ML-r²SCAN gives a La3 Sb4 Sc1 Sr4(100) slab (P21/c) a surface energy of 0.58 J/m2.